# Surrogate-model predictions for possibly hypothetical materials (not simulated directly)

As₂BaCaZn (space group Cmc2₁), temperature: 300
functional: ML-r²SCAN+rVV10
isotopically pure average lattice thermal conductivity at 300 K (r2SCAN, BTE): 2.20 W/mK

Ce₃S₈Tl₄Y (space group Cmc2₁), temperature: 300
functional: ML-r²SCAN+rVV10
isotopically pure average lattice thermal conductivity at 300 K (r2SCAN, BTE): 0.91 W/mK

Tl2S (space group Fm-3m), at 300 K
functional: ML-r²SCAN+rVV10
lattice thermal conductivity κ_pure of isotopically pure material: 0.98 W/mK

Cu₂HfS₄V (space group R3m), at 300 K
functional: ML-DFT-r2SCAN
lattice thermal conductivity κ_pure of isotopically pure material: 2.28 W/mK

GaLiSb₄ (space group F222), temperature: 300
functional: ML-r²SCAN+rVV10
isotopically pure average lattice thermal conductivity at 300 K (r2SCAN, BTE): 2.77 W/mK

CsLuZnGeS5 (space group Cmcm), at 300 K
functional: ML-DFT-r2SCAN
lattice thermal conductivity κ_pure of isotopically pure material: 1.40 W/mK

Ag2PO2N (space group Cmc21), at 300 K
functional: ML-DFT-r2SCAN
lattice thermal conductivity κ_pure of isotopically pure material: 1.88 W/mK

CaHfTe₆Y₂ (space group P1̄), temperature: 300
functional: ML-DFT-r2SCAN
isotopically pure average lattice thermal conductivity at 300 K (r2SCAN, BTE): 1.99 W/mK

Ho₉La₃Np₃S₂₃ (space group P2₁/m)
functional: ML-r²SCAN+rVV10
isotopically pure average lattice thermal conductivity at 300 K (r2SCAN, BTE): 2.35 W/mK

Li6Zn2CdGe3Te12 (space group R3), temperature: 300
functional: ML-DFT-r2SCAN
isotopically pure average lattice thermal conductivity at 300 K (r2SCAN, BTE): 2.03 W/mK

manganochromite (manganese(II) chromite), at 300 K
functional: ML-r²SCAN+U
lattice thermal conductivity κ_pure of isotopically pure material: 38 W/mK

Ba₂S₆TaV (space group P2₁/m), temperature: 300
functional: ML-DFT-r2SCAN
isotopically pure average lattice thermal conductivity at 300 K (r2SCAN, BTE): 1.42 W/mK

La₄Se₅Te₅Th₂ (space group Pnma), at 300 K
functional: ML-DFT-r2SCAN
lattice thermal conductivity κ_pure of isotopically pure material: 1.13 W/mK

Co₄I₂Mg₃O₁₈Sc₃ (space group Pbcm), at 300 K
functional: ML-DFT-r2SCAN
lattice thermal conductivity κ_pure of isotopically pure material: 4.6 W/mK

Ga₂InMoO₆ (space group C2/c), at 300 K
functional: ML-r²SCAN+U
lattice thermal conductivity κ_pure of isotopically pure material: 20.0 W/mK

NiCu7O8 (space group P-1), temperature: 300
functional: ML-DFT-r2SCAN
isotopically pure average lattice thermal conductivity at 300 K (r2SCAN, BTE): 11.0 W/mK